MoSb2Se (space group P-1, #2), (001) facet / ML-r2SCAN meta-GGA / surface energy 0.34 J/m²